Surrogate-model predictions.

Calculations on SrAg9Zn2 in I41/amd, No. 141 with ML-r²SCAN yield a predicted band gap of 0.00 eV.
With ML-r²SCAN, we obtain for LaCo3Ga4 in P4/mmm a predicted band gap of 0.00 eV.